Surrogate-model predictions

Task: estimate the ML-predicted r²SCAN+rVV10 result for an α-V₃S(101)/bcc Li(100) stack.
Answer: work of separation 1.7 J/m²